Values estimated by a neural network for known or invented materials (not simulated directly).

At the ML-r²SCAN level, Y3ZrZn4FePt2 [F-43m] shows a Fermi-level density of states of 0.64 per eV per atom.

According to ML-r²SCAN, Ca4Pt3 [#220] has a Fermi-level density of states of 0.32 per eV per atom.

According to ML-r²SCAN, Er3Mg4Au4 [Pm-3m] has a Fermi-level density of states of 0.59 per eV per atom.

According to ML-r²SCAN, La7Ca3 [#38] has a Fermi-level density of states of 1.1 per eV per atom.